{"formula": "Nb4Ir5Al", "sg": "P4/mmm", "xc": "ML-r²SCAN", "bulk modulus [GPa]": 270}
{"formula": "Sc2Si4O11 (210)", "sg": "C222_1", "xc": "ML-r²SCAN", "E_vac − E_VBM [eV]": 7.38}
{"formula": "Al3Ge", "sg": "Pm-3n", "xc": "ML-r²SCAN", "α_V/3 at room temperature [10⁻⁶/K]": 22.3}
{"formula": "EuHgSnS4", "sg": "Ama2", "xc": "ML-HSE06", "ε_inf": 5.94}